Neither calculated nor measured, every value below is a machine-learned model's estimate of what the named method would find. Some random noise has been added.

System: the Ga(010)/Sr-ended SrVO3(001) (cubic perovskite structure) interface with 4.1e14 H atoms per square centimetre (remark: not checked against measurements); functional: estimated r2SCAN; relaxed separation energy per unit area: 0.72 J/m2.
With the estimated HSE06 functional, the association energy (energy released on pairing, with all species neutral) for a monovacancy as a nearest neighbour of interstitial W in silicon works out to 2.86 eV.
This section concerns TiN(001) on Hf-ended orthorhombic perovskite-type SrHfO3(101) with 4.5e14 atoms/cm² of O trapped beneath the film (remark: not checked against measurements), whose relaxed film-substrate work of separation in estimated r2SCAN is 1.0 J/m².
This section concerns InP containing an empty In lattice site and Ca on the In sublattice as nearest neighbours, whose association energy (energy released on pairing, with all species neutral) in estimated HSE06 is about 1.0 eV.
Modelling the Si_S substitutional defect next to Ag substituting for Mo in bulk 2H-MoS2 with estimated HSE06, one finds that the binding energy (separated minus paired, all defects neutral) is about 1.1 eV.
Entry for a vacant As site in the first coordination shell of one Re atom in place of a host Al atom in zinc-blende AlAs: estimated HSE06 binding energy (neutral pair relative to its separate neutral parts, positive if bound) = 0.9 eV.
The short answer is that the estimated HSE06 trap binding energy (last interstitial only, all species neutral, positive if trapped) for one Na atom in an interstitial position trapped by the dopant-decorated vacancy Al3V in Ge (Fd-3m) is 1.1 eV.
In this work, the defect-defect binding energy for Bi on the Hf sublattice adjacent to Se on the O sublattice in Hf0.5Zr0.5O2 in hafnia's polar orthorhombic form, with Hf and Zr in alternate (001) planes (remark: all defects neutral) at the estimated HSE06 level is 0.1 eV.
What does estimated HSE06 give for the binding energy (drop in energy from two distant neutral defects to one neutral pair) of a complex of a vacancy on the Hf sublattice and the Ni_Hf substitutional defect at nearest-neighbour separation in monoclinic HfO2? 0.3 eV.
The estimated r2SCAN prediction for the dopant segregation energy (best interface site relative to the semiconductor interior, negative if the interface is preferred) of substitutional N at the plane of contact between Ti3Sb and SiGe(001) (remark: an idealized interface) is -3.83 eV.
We report the estimated r2SCAN energy of segregation (dopant at the optimal interface site minus dopant in the semiconductor) for the Yb3Si5 (AlB2 type with ordered vacancies)/SiGe(001) interface with Te occupying one Si site (remark: an idealized interface) as -2.5 eV.
The estimated HSE06 number for the complex binding energy (sum of the two neutral formation energies minus that of the neutral pair) of Sb on the W sublattice paired with an extra N atom between lattice sites at nearest-neighbour distance in bulk 2H-WS2 is 0.8 eV.
At the estimated r2SCAN level, the segregation energy (final minus initial energy as the dopant leaves the semiconductor interior for the best interface site) for the Au2Ga (relaxed from COD 1510410)/Si(001) heterointerface hosting a substitutional Te atom (remark: an idealized interface) is -1.8 eV.
When a single O interstitial at an interface site in the YGe/Si(001) stack (remark: an idealized interface) is treated with estimated r2SCAN, the energy of segregation (dopant at the optimal interface site minus dopant in the semiconductor) is -2.19 eV.
Estimated r2SCAN segregation energy (best interface site versus semiconductor bulk, negative values favour pile-up) for a substitutional Sn atom in the interfacial region of CuTe (relaxed from COD 1526237)/Si(110) (remark: an idealized interface): -0.21 eV.
